Predictions of a model fitted to DFT for real and hypothetical materials:

Calculations on CsInGeO4 [R-3m] with ML-r2SCAN yield a F_vib(100 K) of 56.2 meV/atom.

Calculations on CrF5 [C2/c] with ML-r2SCAN+rVV10 yield a phonon zero-point energy EZP of 63.6 meV/atom.